Rough figures, taken from calculations and perturbed at random

When Hf on Al's site next to a vacancy of Al in alpha-Al2O3 (R-3c) is calculated with approximate HSE06, the double acceptor level (-2/-1) above E_v is 1.52 eV.
When the (Vac_Si–P_Si) defect complex in beta-Si3N4 is calculated with approximate HSE06 (remark: the host may rearrange around P_Si–v_Si(-1); the host may rearrange around P_Si–v_Si(-2); P_Si–v_Si can rearrange into a lower defect), the double acceptor level (-2/-1) above E_v is 2.43 eV.
When the (C_i–Pt_Si) defect complex in Si-I is calculated with approximate HSE06 (remark: Pt_Si–C_i(0) can rearrange into a lower defect; the host may rearrange around Pt_Si–C_i(0); Pt_Si–C_i can rearrange into a lower defect), the donor level (0/+1) above E_v is -0.03 eV.
When the (N_i–B_Al) defect complex in wurtzite AlN (P63mc) is calculated with approximate HSE06, the donor level (0/+1) above E_v is 1.75 eV.
When the (Vac_Si–Ga_Si) defect complex in 4H-SiC is calculated with approximate HSE06 (remark: Ga_Si–v_Si(-4) may not be converged; Ga_Si–v_Si can rearrange into a lower defect), the transition level (-4/-3) above E_v is 2.58 eV.
When the (Vac_As–O_As) defect complex in zinc-blende AlAs (F-43m) is calculated with approximate HSE06 (remark: the host may rearrange around O_As–v_As(+2); O_As–v_As can rearrange into a lower defect; at or just beyond a band edge in HSE06), the transition level (+2/+4) above E_v is 0.27 eV.
We ran approximate HSE06 on the Mg_Hf defect in ordered Hf0.5Zr0.5O2 (Pc) (ordered alloy) and found that its double acceptor level (-2/-1) above E_v is 1.29 eV.
When the (C_N–As_N) defect complex in wurtzite GaN (P63mc) is calculated with approximate HSE06, the acceptor ionization energy (-1/0) is 1.39 eV.
We ran approximate HSE06 on the (Vac_As–Zn_Ga) defect complex in zinc-blende GaAs and found that its transition level (0/+2) above E_v is 0.41 eV.
When C on B's site next to Si on B's site in h-BN (P63/mmc) is calculated with approximate HSE06, the donor level (0/+1) above E_v is 3.12 eV.
We ran approximate HSE06 on the (Si_In–N_O) defect complex in cubic In2O3 and found that its transition level (+3/+4) above E_v is 1.69 eV.
When the (Ti_Hf–Sr_Hf) defect complex in monoclinic HfO2 (P21/c) is calculated with approximate HSE06 (remark: the host may rearrange around Sr_Hf–Ti_Hf(+1); a lower state of Sr_Hf–Ti_Hf(+1) may be missing; the host may rearrange around Sr_Hf–Ti_Hf(0)), the donor level (0/+1) above E_v is 0.38 eV.
We ran approximate HSE06 on the Mg_Cu defect in cuprite (Cu2O) (remark: the host may rearrange around Mg_Cu(-1)) and found that its acceptor ionization energy (-1/0) is 1.74 eV.
We ran approximate HSE06 on the (Ta_Zr–Ga_Zr) defect complex in monoclinic ZrO2 (remark: the host may rearrange around Ga_Zr–Ta_Zr(+2)) and found that its double donor level (+1/+2) above E_v is 0.45 eV.
When the (H_i–Al_La) defect complex in hexagonal La2O3 is calculated with approximate HSE06, the transition level (-1/+1) above E_v is 3.38 eV.
When the (Vac_Si–Vac_O) defect complex in zircon-type HfSiO4 is calculated with approximate HSE06 (remark: the host may rearrange around v_O–v_Si(+1); v_O–v_Si can rearrange into a lower defect), the transition level (-2/+1) above E_v is 3 eV.
We ran approximate HSE06 on the (Cu_i–Al_Si) defect complex in quartz (SiO2) (P3221) and found that its donor level (0/+1) above E_v is 2.45 eV.
When the (H_i–Te_Sb) defect complex in zinc-blende GaSb is calculated with approximate HSE06 (remark: the host may rearrange around Te_Sb–H_i(0); at or just beyond a band edge in HSE06), the transition level (0/+2) above E_v is -0.11 eV.
When Ag on Zn's site next to a vacancy of O in wurtzite ZnO (P63mc) is calculated with approximate HSE06, the transition level (-1/+1) above E_v is 1.69 eV.
We ran approximate HSE06 on the N_O defect in anatase (TiO2) and found that its transition level (-1/+5) above E_v is 2.27 eV.
We ran approximate HSE06 on the La_Ca defect in α-CaF2 (remark: the host may rearrange around La_Ca(-1); the host may rearrange around La_Ca(-2); some electrons of La_Ca(-2) may be the host's own; a lower state of La_Ca(-2) may be missing) and found that its double acceptor level (-2/-1) above E_v is 9.34 eV.
When the (Si_Y–Hf_Y) defect complex in cubic Y2O3 (Ia-3) is calculated with approximate HSE06, the double acceptor level (-2/-1) above E_v is 5.64 eV.